Surrogate-model predictions

| crystal | theory | remark | n-type Schottky barrier [eV] |
|---|---|---|---|
| CaF2(110) covered by Ti2GaN(10-10) | ML-r²SCAN+rVV10 with HSE06 band edges | this method failed a lab check | 2.50 |
| Im-3m Nb(110) on Pnma TaVO5(010) | ML-r²SCAN+rVV10 with HSE06 band edges | this method failed a lab check | 0.01 |
| InF3(01-12) covered by Yb(100) | ML-r²SCAN+rVV10 with HSE06 band edges | this method failed a lab check | -0.10 |
| P-3m1 SiTe2(0001) on R-3m RbYS2(10-14) | ML-r²SCAN+rVV10 with HSE06 band edges | this method failed a lab check | 2.58 |